Surrogate-model predictions

## tetragonal BaCu2O2(001) with a cubic SrO(100) overlayer
estimated r2SCAN+rVV10 results
work of separation: 1 J/m²

## cubic YB12(110) with an orthorhombic Pd2B(101) overlayer
estimated r2SCAN+rVV10 results
work of separation: 2.8 J/m²

## rhombohedral B13C2(01-12) with a hexagonal Mg(0001) overlayer
estimated r2SCAN+rVV10 results
work of separation: 2.7 J/m²

## δ-Ni2Si(101) with a fcc Pd(100) overlayer
estimated r2SCAN+rVV10 results
work of separation: 4.1 J/m²

## cubic InAs(110) with a 2H-AgAlO2(10-10) overlayer
estimated r2SCAN+rVV10 results
work of separation: 0.7 J/m²

## Mo(110)/ZrSi2(001)
estimated r2SCAN+rVV10 results
remark: this method has passed no lab check, and failed one on pairs that react
work of separation: 4 J/m²

## α-AlAsO4(0001) with a fcc Ag(111) overlayer
estimated r2SCAN+rVV10 results
remark: this method failed a lab check: work of separation
work of separation: 0.8 J/m²

## P63/mmc Ti2AlN(10-10) on Fm-3m CsH(100)
estimated r2SCAN+rVV10 results
remark: this method failed a lab check: work of separation
work of separation: 0.5 J/m²

## R-3m B(01-12) on Fm-3m CaO(100)
estimated r2SCAN+rVV10 results
work of separation: 1.8 J/m²

## tetragonal Pd4Se(001) with a cubic SrTl(110) overlayer
estimated r2SCAN+rVV10 results
work of separation: 2.7 J/m²

## cubic Ir(111) with a pyrite-type PdSb2(110) overlayer
estimated r2SCAN+rVV10 results
work of separation: 2.8 J/m²

## cubic La2Hf2O7(110) with a perovskite LaRhO3(100) overlayer
estimated r2SCAN+rVV10 results
work of separation: 1.4 J/m²

## cubic YB6(111) with a cubic CoAl(111) overlayer
estimated r2SCAN+rVV10 results
work of separation: 3.3 J/m²

## tetragonal KN3(001) with an orthorhombic BaZnOS(010) overlayer
estimated r2SCAN+rVV10 results
work of separation: 0.5 J/m²

## rhombohedral RbTmO2(0001) with a rock-salt InTe(111) overlayer
estimated r2SCAN+rVV10 results
remark: this method failed a lab check: work of separation
work of separation: 0.5 J/m²

## cubic Mo3Si(100) with a tetragonal TiAl3(001) overlayer
estimated r2SCAN+rVV10 results
work of separation: 3.7 J/m²

## orthorhombic AlGaN2(010) [wurtzite (10-10)] with an orthorhombic Hf3AlN(021) overlayer
estimated r2SCAN+rVV10 results
remark: this method failed a lab check: work of separation
work of separation: 3.4 J/m²

## rhombohedral KLaTe2(10-11) with a rhombohedral Bi(0001) overlayer
estimated r2SCAN+rVV10 results
remark: this method failed a lab check: work of separation
work of separation: 0.3 J/m²

## Fd-3m PrPt2(110) on R-3 CaSnO3(10-14)
estimated r2SCAN+rVV10 results
remark: this method failed a lab check: work of separation
work of separation: 2.2 J/m²

## cubic Rb2SnCl6(111) with an AlB2-type YSi2(11-20) overlayer
estimated r2SCAN+rVV10 results
remark: this method failed a lab check: work of separation
work of separation: 0.6 J/m²

## cubic BP(111)A with a monoclinic TaTe2(20-1) overlayer
estimated r2SCAN+rVV10 results
remark: this method failed a lab check: work of separation
work of separation: 0.6 J/m²

## Sn(100) on TiC(001) (rock salt structure)
estimated r2SCAN+rVV10 results
remark: this method has passed no lab check, and failed one on pairs that react
work of separation: 1.2 J/m²

## Pm-3m TmMg(110) on Pm-3m Mg3NF3(100)
estimated r2SCAN+rVV10 results
remark: this method failed a lab check: work of separation
work of separation: 1.2 J/m²

## monoclinic Nb2O5(100) with a tetragonal CuAl2(110) overlayer
estimated r2SCAN+rVV10 results
remark: this method failed a lab check: work of separation
work of separation: 1.4 J/m²